Provenance: each value below was estimated by a machine-learned model emulating the named method, and none was calculated or measured. Some random noise has been added.

Q: What is the ML-HSE06 interstitial trapping energy for an extra O atom between lattice sites bound to a cluster of four In substituted next to a vacancy in Si (remark: all defects neutral)? A: about 1.0 eV.
ML-HSE06 interstitial trapping energy (energy before capture minus energy after, neutral charge states throughout) for Au at an interstitial site added to a vacancy whose nearest neighbours include three P in silicon: about 5.06 eV.
For the defect-defect binding energy for a complex of Na occupying one Ge site and Au at an interstitial site at nearest-neighbour separation in SiGe (remark: all defects neutral), the ML-HSE06 value is 3.83 eV.
The binding energy for interstitial Fe next to S at a site normally held by Ge in SiGe (F-43m) (remark: all defects neutral), according to ML-HSE06, is 1.40 eV.
The entry for one Cr atom in an interstitial position in the first coordination shell of Hf substituting for Si in Si (Fd-3m) records the ML-HSE06 defect binding energy (pair and separate parts all uncharged, positive means bound) as 0.8 eV.
At the ML-HSE06 level, the binding energy of the added interstitial for an interstitial vanadium atom trapped by a vacancy whose nearest neighbours include four S in Ge (Fd-3m) (remark: all defects neutral) is about 2.7 eV.
The short answer is that the ML-HSE06 neutral complex binding energy for the nearest-neighbour pair of the Co interstitial and an interstitial S atom in Si (Fd-3m) is 1.3 eV.
With the ML-HSE06 functional, the neutral-pair binding energy for Br substituting for Ge paired with a single Al interstitial at nearest-neighbour distance in SiGe (F-43m) works out to about 2.9 eV.
Within the ML-HSE06 approximation, the capture energy (drop in energy on adding one neutral interstitial to the neutral cluster) for interstitial Zn held at a vacancy decorated with four B on adjacent substitutional sites in germanium takes the value 4.2 eV.
Checked the ML-HSE06 pair binding energy (neutral charge states, negative if unbound) for Ge with the In_Ge substitutional defect sitting right next to a substitutional Cu atom and got about 0.7 eV.
